# Learned estimates of DFT results for possibly hypothetical materials

[ML-r2SCAN] ordered Mg0.2Cd0.8Se in I-4, no. 82, (123) surface plane: r²SCAN adsorption energy of S = 0.57 eV
[ML-RPBE] CsIr3Te8 in P-1, no. 2, (100) surface plane: E_ads(N) from RPBE = 1.71 eV
[ML-r²SCAN+rVV10] Ni(111)/ZnAl2O4(001) (spinel type) interface (remark: this method failed a lab check): interfacial work of separation = 1.19 J/m^2
[ML-r²SCAN+U and HSE06] MnPdTeO6 in P-31c: optical dielectric constant = 5.41